Estimates, from a fitted model

# ML-estimated band gap [electron volts]
InCd3P3 = 0.9
CeK₀.₉₅Rb₀.₀₅Se₄ = 1.5
Er2Zn2SiO7 = 5.1
K₀.₇Cs₀.₃Ta₃Se₂O₁₂ = 4.0
Zn₃PAs = 1.0
Cu₀.₉O₀.₁Br [F-43m, #216] = 2.1
Nd3SiS6F = 2.7
Li2HgGeTe4 = 0.70
Sb₀.₈₈GaP₀.₁₂ = 0.76
Na₃FeSi₂Ni₄O₁₁ = 2.9
Eu₀.₃₅Mn₀.₆₅GeN₂ = 2.2
CsSnCl₀.₄₆Br₂.₅₄ = 1.9
Sn₀.₀₈Te₀.₂₉Pb₀.₉₂Se₀.₇₁ = 0.15
Cs₂SI₆ = 1.6
Ba₃YHoSe₆ = 2.1
LiErGeO₄ = 5.6
Pb₀.₉₆Sn₀.₀₄Se = 0.16
Ag₀.₉₆Na₀.₀₄O₄Tc = 2.5
Hg₀.₉Au₀.₁I [I4/mmm, #139] = 1.8
TbOBr = 5.3
Na₃AsSe₄ = 2.1
Se0.89O0.11 = 1.9
V₀.₉₂Ir₀.₀₈NaH₂O₄ = 2.4
BaSmK0.08Tl0.92Se3 = 2.0
MoTa0.02Se1.98 = 1.4
SmTeS = 1.0
CaZrO₀.₁₅S₂.₈₅ = 2.2
Fe₃P₀.₉V₀.₁O₇ = 2.5
In₂SiPbSe₆ = 1.8
AgDyZnS3 = 2.4
Tm(ZnTe)₃ = 0.9
Cs₂Gd₃Tl₃Hg₃Te₁₀ = 1.4